Estimated by a model fitted to DFT

crystal  space group  case  functional  remark  result
β-Ga2O3  -  Mg_Ga-Ni_i pair  ML-estimated HSE06  -  neutral-state association energy 3.2 eV
2H-MoS2  P63/mmc  As at a site normally held by S and Mo at an interstitial site on neighbouring sites  ML-estimated HSE06  -  binding energy of the pair in charge state 0 0.74 eV
bulk hexagonal BN  -  Ca replacing a B atom beside C on the N site  estimated HSE06  -  binding energy (positive if they attract) (between neutral defects) 1.41 eV
wurtzite GaN  P63mc  single Ga vacancy and an extra Li atom between lattice sites side by side  estimated HSE06  shallow levels aren't counted  transition level above valence band (0/-1) 1.05 eV
tetragonal SrTiO3  -  Cr atom at an interstitial site beside Si in place of one Ti atom  surrogate HSE06  shallow levels aren't counted  +2/+1 thermodynamic level (from VBM) 2.14 eV
rock-salt MgO  -  Mn atom at an interstitial site beside La at a Mg site  ML-predicted HSE06  -  binding energy for La_Mg(+1) + Mn_i(-1) → La_Mg–Mn_i(0) 0.83 eV
germanium  -  B occupying one Ge site adjacent to a single Ti atom replacing Ge  estimated HSE06  -  binding energy (Fermi level at the conduction band's bottom) 0.1 eV
monoclinic HfO2  -  K interstitial and the B-on-Hf substitution on neighbouring sites  ML-estimated HSE06  -  binding energy for all-neutral constituents 5.97 eV
wurtzite AlN  -  La on Al's site next to S on N's site  surrogate HSE06  shallow levels aren't counted  +1/0 level, VBM-referenced 5.11 eV
cubic InP  F-43m  C on P's site next to interstitial Fe  estimated HSE06  -  neutral binding energy 1.62 eV
rutile SnO2  -  Cl_i defect as a nearest neighbour of a single Y atom replacing Sn  ML-predicted HSE06  -  binding energy (positive if they attract) (Y_Sn(0) + Cl_i(+2) → Y_Sn–Cl_i(+2)) 1.04 eV
C  Fd-3m  Al_C-N_i pair  surrogate HSE06  shallow levels aren't counted  transition level for +1/0 relative to the VBM 0.76 eV